Estimates for ideal, clean interfaces

ML-estimated r²SCAN+rVV10 predicts that V$_{2}$C(110) covered by NdMg$_{2}$(110) has a W$_{sep}$ of 3.15 J m-2. ML-estimated r²SCAN+rVV10 predicts that Fm-3m HfB12(111) on Fm-3m Th(100) has a W$_{sep}$ of 4.46 J m-2. ML-estimated r²SCAN+rVV10 predicts that I4/mcm Ta5Si3(110) on I4/mmm Pt2Si(101) has a W$_{sep}$ of 4.19 J m-2. ML-estimated r²SCAN+rVV10 predicts that V$_{2}$C(110) covered by Ta$_{2}$N(10$\bar{1}$0) has a W$_{sep}$ of 5.07 J m-2.